# Learned estimates of DFT results for materials that may not exist (not calculations)

[ML-r²SCAN] ThVCu2Ir4 (space group P4/mmm, no. 123): E_f = -0.40 eV/atom